Estimates, from a fitted model

Columns: ML-estimated bandgap [electronvolts]; ML-estimated average atomic volume [Å³]; ML-estimated thermal conductivity κ [W/(m K)]; ML-estimated bulk modulus B [GPa]
Eu2O2.8In0.2 is 2.4 15.7 2.35 120
Cu2N5Se2Sr3Tm2 is 1.2 17.0 2.50 80
SnTl4Se4 is 1.2 30 0.281 19
Cu2Se4SnTb2 is 1.1 23 0.97 62
Cd0.91Cu0.09Cr2S4 is 1.6 19.0 3.87 100
S13V2Zr3 is 1.1 20 2.75 41
Ca0.52Ge0.48Se is 1.4 25 1.44 44
Sr0.93Eu1.07GeSe4 is 2.0 28 1.01 36
Cs3LaO8Ta2 is 4.8 19.7 0.98 53
Zn2In1.6Al0.4S5 is 2.9 22 2.46 60
BaNb1.4Ta0.6P2O11 is 3.5 14.6 2.18 53
Al0.5Ga0.5Se is 2.2 24 7.3 29
KSmGe0.99Sn0.01Se4 is 2.2 29 0.92 23
BrCrGd8Te13 is 0.67 29 0.71 52
SiGaCuSe4 is 2.4 23 1.98 50
KTbTe2 is 2.2 35 1.85 30